ML estimates for materials that may not exist (not calculations):

ML-r2SCAN meta-GGA run on Fe₂Rh₃Ni₂ [No. 12] finished: formation energy = -0.07 eV/atom
ML-r2SCAN meta-GGA run on SmSH [No. 129] finished: electronic permittivity = 7.13
ML-r2SCAN+rVV10 with HSE06 band edges run on monolayer SnSe supported on Cd(0001) (remark: this method failed a lab check) finished: electron barrier = 0.56 eV
ML-r2SCAN meta-GGA run on Ti₃Au deposited on 4H-SiC(0001̄) finished: interface energy = 1.23 J/m²
ML-HSE06 hybrid DFT run on ZrSi₂O₆ [No. 15], (112̄) surface plane, from the bulk band edges finished: ionization energy = 9.30 eV
ML-r2SCAN meta-GGA run on Li5NbO5 [C2/c] finished: electronic permittivity = 3.34
ML-HSE06 hybrid DFT run on CaY₂Po₄ [No. 13], (111̄) surface plane, from the bulk band edges finished: ionization energy = 4.97 eV
ML-r2SCAN meta-GGA run on Mo₃Be/amorphous Al₂O₃ interface (remark: a learned potential made the glass) finished: unrelaxed work of separation = 2.33 J/m²
ML-HSE06+SOC run on In₀.₁₂₅Al₀.₈₁₂₅Ga₀.₀₆₂₅N/AlₓGa₁₋ₓN (x = 0.125) heterojunction, (0001) orientation, at the in-plane lattice constant of Al₀.₄₃₇₅Ga₀.₅₆₂₅N (remark: this method failed a lab check) finished: hole barrier from the first layer into the second = -0.35 eV
ML-r2SCAN+rVV10 run on Ra₆Bi₂AsN [No. 14] finished: shear modulus = 12.3 GPa
ML-r2SCAN+rVV10 run on ZrLaAsTe₂ [No. 11] finished: shear modulus = 25.8 GPa
ML-r2SCAN+rVV10 run on BiAs₂O₇ [No. 63] finished: formation energy = -1.17 eV/atom
ML-r2SCAN meta-GGA run on WRhB [No. 69], (111) surface plane finished: work function = 4.57 eV
ML-r2SCAN on a learned potential's paths run on Ta15In3Si9N4 [P63/mcm], N migration by the interstitial mechanism, path: the easiest finished: migration barrier = 1.53 eV
ML-r2SCAN+rVV10 with HSE06 band edges run on interface between K(110) and Al₂O₃(112̄0) (corundum structure) finished: electron barrier = 2.00 eV
ML-r2SCAN+rVV10 run on hexagonal GaN(0001)A/cubic Cu₃NbS₄(110) junction (remark: this method failed a lab check) finished: work of separation = 1.56 J/m²
ML-HSE06 hybrid DFT run on LiGeAl₂Te₄ [No. 17] finished: estimated band gap = 1.00 eV
ML-r2SCAN+rVV10 with HSE06 band edges run on R-3m HgIn(11-20) on P-4m2 InGaAs2(100) [zincblende (110)] (remark: this method failed a lab check) finished: electron barrier = 0.16 eV
ML-r2SCAN meta-GGA run on Hf7MnO16 [P1] finished: static dielectric constant = 20.7
ML-r2SCAN+rVV10 with HSE06 band edges run on monoclinic Co₂Al₉(001) contact on hexagonal InAs(112̄0) (remark: this method failed a lab check) finished: electron barrier = -0.28 eV
ML-HSE06 hybrid DFT run on YTa₃O₉ [No. 20] finished: electronic permittivity = 4.44
ML-r2SCAN+rVV10 run on Fm-3m Ca(111) on Fm-3m NdSb(100) (remark: this method failed a lab check) finished: work of separation = 1.17 J/m²
ML-r2SCAN meta-GGA run on La₂Zn₂Tl₃ [No. 63] finished: estimated band gap = 0.00 eV
ML-r2SCAN+rVV10 run on amorphous Al57Ti28Hf15 oxide (remark: a learned potential made the glass) finished: formation energy = -3.34 eV/atom
ML-r2SCAN meta-GGA run on Er₅Ga₃ deposited on AlGaAs₂(001) finished: interface energy = -1.11 J/m²
ML-r2SCAN+rVV10, averaged at 300 K run on InSb₃O₆ [No. 61] finished: mean hole mass = 2.18 mₑ
ML-r2SCAN meta-GGA run on PdGe₂ [No. 140] finished: formation energy = -0.07 eV/atom
ML-r2SCANh run on Li2TlV3W2O15 [C2/m] finished: static dielectric constant = 16.3
ML-HSE06 hybrid DFT run on MgSe (magnesium selenide) [No. 216], substitutional Co impurity at the Mg site (remark: further charges may be stable) finished: transition level above valence band (0/-1) = 3.12 eV
ML-HSE06 hybrid DFT run on Mg₄Al₃PN₄ [No. 92] finished: estimated band gap = 1.98 eV
ML-r2SCAN with HSE06 band edges run on YNi₃ deposited on GaP(001) (remark: this method failed a lab check) finished: electron barrier = 0.93 eV
ML-r2SCAN meta-GGA run on HfV₈W₃ [No. 156], (112̄1) surface plane finished: surface energy = 3.10 J/m2